Task: estimate the ML-r²SCAN+rVV10 result for CaZr2O4 (space group Pnma, no. 62) (at 300 K).
Answer: median v_g of heat-carrying phonons 3.47 km s⁻¹

Q: What does ML-r²SCAN+rVV10 give for Mn2Ga2S5 (space group P-3m1, no. 164) (at 300 K)?
A: The median v_g of heat-carrying phonons is 2.48 km s⁻¹.